# Learned estimates of DFT results

1. Ag₀.₅K₀.₅NbO₃–LaSc₀.₅Ga₀.₅O₃ heterointerface, strained to SrTiO₃ (001): an ML model of a dielectric-dependent hybrid + spin-orbit coupling (remark: this method failed a lab check) valence band offset (K₀.₅Ag₀.₅NbO₃ relative to LaGa₀.₅Sc₀.₅O₃) 0.6 eV